{"formula": "a-Fe₀.₄₉Co₀.₂₇Ta₀.₁B₀.₁₄", "xc": "ML-DFT (r2SCAN)", "remark": "a learned potential made the glass; the modulus is about 15% above a fully relaxed glass's", "Young's modulus [GPa]": 167}
{"formula": "melt-quenched amorphous Zn₀.₆₃Si₀.₃₇O₁.₃₇", "xc": "ML-r2SCAN+rVV10", "remark": "a learned potential made the glass", "Young's modulus [GPa]": 79}
{"formula": "amorphous Hf77Si20Y3 oxynitride with 43% N", "xc": "ML-r2SCAN+rVV10", "remark": "a learned potential made the glass", "Young's modulus [GPa]": 155}
{"formula": "amorphous In60Zn25Sn15 oxide", "xc": "ML-r2SCAN+rVV10", "remark": "a learned potential made the glass", "Young's modulus [GPa]": 109}
{"formula": "melt-quenched amorphous Si₀.₆₅Hf₀.₂₈Li₀.₀₇O₁.₈₉₅", "xc": "ML-r2SCAN+rVV10", "remark": "a learned potential made the glass", "Young's modulus [GPa]": 75}
{"formula": "amorphous Al71Si16La13 oxide", "xc": "ML-r2SCAN+rVV10", "remark": "a learned potential made the glass", "Young's modulus [GPa]": 117}
{"formula": "melt-quenched amorphous As₀.₀₅Sb₀.₁₇Te₀.₂₂S₀.₅₆", "xc": "ML-r2SCAN+rVV10", "remark": "a learned potential made the glass", "Young's modulus [GPa]": 18.1}
{"formula": "melt-quenched amorphous As₀.₁₄Te₀.₂₄Se₀.₆₂", "xc": "ML-r2SCAN+rVV10", "remark": "a learned potential made the glass", "Young's modulus [GPa]": 15.1}
{"formula": "melt-quenched amorphous SiAlCaOxNy (Si:Al:Ca = 47:43:10, O:N = 60:40)", "xc": "ML-r2SCAN+rVV10", "remark": "a learned potential made the glass", "Young's modulus [GPa]": 151}
{"formula": "a-Ni₀.₅₂Hf₀.₂₉Al₀.₁₉", "xc": "ML-DFT (r2SCAN)", "remark": "a learned potential made the glass; the modulus is about 15% above a fully relaxed glass's", "Young's modulus [GPa]": 118}
{"formula": "melt-quenched amorphous Sn₀.₇Mg₀.₁₃W₀.₁Ga₀.₀₇O₁.₉₃₅", "xc": "ML-r2SCAN+rVV10", "remark": "a learned potential made the glass", "Young's modulus [GPa]": 118}
{"formula": "melt-quenched amorphous Sn₀.₇₇Si₀.₁₂Ga₀.₁₁O₁.₉₄₅", "xc": "ML-r2SCAN+rVV10", "remark": "a learned potential made the glass", "Young's modulus [GPa]": 118}
{"formula": "a-Ti₀.₈₅K₀.₀₈Si₀.₀₇", "xc": "ML-DFT (r2SCAN)", "remark": "a learned potential made the glass; the modulus is about 15% above a fully relaxed glass's", "Young's modulus [GPa]": 74}
{"formula": "melt-quenched amorphous Al₀.₈₁Hf₀.₁₉O₁.₅₉₅", "xc": "ML-r2SCAN+rVV10", "remark": "a learned potential made the glass", "Young's modulus [GPa]": 159}
{"formula": "melt-quenched amorphous In₀.₂₈Ge₀.₀₇Se₀.₆₅", "xc": "ML-r2SCAN+rVV10", "remark": "a learned potential made the glass", "Young's modulus [GPa]": 28.1}
{"formula": "melt-quenched amorphous La₀.₄₅Si₀.₄₄B₀.₁₁O₁.₇₂", "xc": "ML-r2SCAN+rVV10", "remark": "a learned potential made the glass", "Young's modulus [GPa]": 72}
{"formula": "melt-quenched amorphous AlBaSiZrOxNy (Al:Ba:Si:Zr = 50:34:11:5, O:N = 64:36)", "xc": "ML-r2SCAN+rVV10", "remark": "a learned potential made the glass", "Young's modulus [GPa]": 85}
{"formula": "melt-quenched amorphous Ti₀.₅₇Al₀.₃Ta₀.₁₃O₁.₉₁₅", "xc": "ML-r2SCAN+rVV10", "remark": "a learned potential made the glass", "Young's modulus [GPa]": 128}
{"formula": "melt-quenched amorphous Ge₀.₀₇As₀.₂₉S₀.₆₄", "xc": "ML-r2SCAN+rVV10", "remark": "a learned potential made the glass", "Young's modulus [GPa]": 13.8}
{"formula": "melt-quenched amorphous Si₀.₆₄N₀.₂₁O₀.₀₇H₀.₀₈ (density 2.163 g/cm³)", "xc": "ML-r2SCAN+rVV10", "remark": "a learned potential made the glass", "Young's modulus [GPa]": 100}
{"formula": "amorphous Si93Ta7 oxynitride with 50% N", "xc": "ML-r2SCAN+rVV10", "remark": "a learned potential made the glass", "Young's modulus [GPa]": 158}
{"formula": "melt-quenched amorphous Mn₀.₃₂N₀.₃₃H₀.₃₅ (density 2.895 g/cm³)", "xc": "ML-r2SCAN+rVV10", "remark": "a learned potential made the glass", "Young's modulus [GPa]": 269}
{"formula": "melt-quenched amorphous Al₀.₅₅Sr₀.₃₃P₀.₁₂O₁.₄₅₅", "xc": "ML-r2SCAN+rVV10", "remark": "a learned potential made the glass", "Young's modulus [GPa]": 77}
{"formula": "melt-quenched amorphous Sn₀.₇₃Zn₀.₁₄W₀.₀₇Hf₀.₀₆O₁.₉₃", "xc": "ML-r2SCAN+rVV10", "remark": "a learned potential made the glass", "Young's modulus [GPa]": 119}